crystal, symmetry, case, theory, remark, result
glassy AsTeSe (atomic ratio As:Te:Se = 32:59:9), -, -, ML-r2SCAN+D3, a learned potential made the glass, formation energy 0.1 eV/atom
MoS₂ (0001) (R3m) contacted by Pt (100) (Fm3̄m), -, -, ML-r2SCAN+rVV10 with HSE06 band edges, this method failed a lab check, electron barrier 0.8 eV
(131̄) Pb₃Bi₁₅Cu₂Al₄Ba₁₂ surface, No. 12, -, ML-r2SCAN+rVV10, -, work function 3.6 eV
InAl3O6, C2/c, "(010) surface, from the bulk band edges", ML-DFT (r2SCAN), -, ionization potential 7.6 eV
"glassy Hf–Ti–Ba–Sc–O (17.5 at.% Hf, 8.6 at.% Ti, 5 at.% Ba, 4.7 at.% Sc and 64.2 at.% O)", -, -, ML-DFT (r2SCAN), a learned potential made the glass, static dielectric constant 19
SnZrCu₄Gd₄La₄O₂₀, No. 2, -, "ML-HSE06, on the structure from r2SCAN+U", -, electronic permittivity 4.5
GaInSe₃, No. 6, -, ML-DFT (r2SCAN), -, electronic permittivity by r2SCAN 6.7
B1 CdO, -, oxygen-site fluorine (F_O), ML-hybrid DFT (HSE06), further charges may be stable, transition level above valence band (+1/0) 0.9 eV
"HfSiS (001) (P4/nmm) on a SrTiO₃ (100) (Pm3̄m) substrate, coincidence cell 3", -, -, ML-r2SCAN+rVV10, this method failed a lab check, work of separation 0.5 J/m²
interface of Al₀.₅Ga₀.₅As₀.₂₅Sb₀.₇₅ with GaSb₀.₂₅As₀.₇₅ grown on GaAs₀.₂₅Sb₀.₇₅(001), -, -, ML-HSE06 + SOC, this method failed a lab check, electron barrier from the first layer into the second -0.8 eV
Pt₃Sn (111)–B₂O₃ (011̄1) (trigonal boria structure) interface, -, -, ML-r2SCAN+rVV10 with HSE06 band edges, -, electron barrier 3.8 eV
ZnSnP₂ (100) (I4̄2d)/CdP₂ (100) (Pna2₁) heterojunction, -, -, ML-r2SCAN+rVV10 with HSE06 band edges, -, valence offset (film less substrate) 0.2 eV
FeSi₂, No. 64, "pair of Fe_Si and Si_Fe antisite defects, charge: 0", ML-DFT (r2SCAN), -, energy to exchange two nearby atoms 3.9 eV
V₄YCa₃O₁₂, No. 6, -, ML-DFT (r2SCAN), -, resistivity at 300 K 65 μΩ cm
GaZn₂AgO₄, No. 121, silver-site sodium (Na_Ag), ML-r2SCAN with HSE06 band edges, further charges may be stable, transition level above valence band (+1/0) 0.4 eV
largely disordered Al3Ca on amorphous HfO2, -, -, ML-DFT (r2SCAN), a learned potential made the glass; this method failed a lab check, effective work function 3.3 eV
Sb₂Te₃ monolayer contacted by Td-MoTe₂, -, -, ML-r2SCAN+rVV10 with HSE06 band edges, this method failed a lab check, electron barrier 0.3 eV
Bi₂CaSe₄, No. 166, -, ML-r2SCAN+rVV10, -, static permittivity 33
"BaTiO₃ (112̄0) (R3m)/WSe₂ (0001) (P6₃/mmc) heterojunction, coincidence cell 2", -, -, ML-r2SCAN+rVV10 with HSE06 band edges, -, valence offset (film less substrate) -2.1 eV
Fe₅Hf₁₄B₁₀C₈, No. 187, -, ML-DFT (r2SCAN), -, predicted band gap 0.0 eV
"TmOI (001) (P4/nmm)/Si (110) (Fd3̄m) heterojunction, coincidence cell 3", -, -, ML-r2SCAN+rVV10 with HSE06 band edges, 4f levels left out, valence offset (film less substrate) -1.5 eV
In₄CON₂, No. 10, -, ML-DFT (r2SCAN), -, plasma frequency 1.5 eV
glassy GeSiTeSe (atomic ratio Ge:Si:Te:Se = 41:11:12:36), -, -, ML-hybrid DFT (HSE06), a learned potential made the glass, predicted gap without tail states 1.7 eV
amorphous Ge41As34Se25, -, -, ML-r2SCAN+rVV10, a learned potential made the glass, Young's modulus 39 GPa
Au₆Pt₃Fe₃AlC₃, No. 111, -, ML-DFT (r2SCAN), -, energy of formation 0.0 eV per atom
P42/mnm Ti2N(110) on Fd-3m Ge(100), -, -, ML-r2SCAN+rVV10, this method failed a lab check, work of separation 3.6 J/m²
Cs5SBiGe2, P21/c, -, ML-r2SCAN+rVV10, -, energy of formation -0.7 eV per atom
YPb₃/Ga₂AsSb (001) interface, -, -, ML-DFT (r2SCAN), -, interface energy 0.0 J/m²
"glassy Ta–Al–Ti–O (21.1 at.% Ta, 7.5 at.% Al, 2.5 at.% Ti and 68.9 at.% O)", -, -, ML-r2SCAN+rVV10, a learned potential made the glass, Young's modulus 97 GPa
Pb₃AgZnV₇Ta₆O₃₇, No. 2, silver self-interstitial (Agᵢ), ML-DD-RSH-CAM, further charges may be stable, transition level above valence band (+1/0) 3.3 eV
amorphous Zr62Bi38 oxide, -, -, ML-r2SCAN+rVV10, a learned potential made the glass, density 6.8 g/cm³
Sr2N2S, I41/amd, F on S's site, ML-hybrid DFT (HSE06), further charges may be stable, transition level above valence band (0/-1) 2.1 eV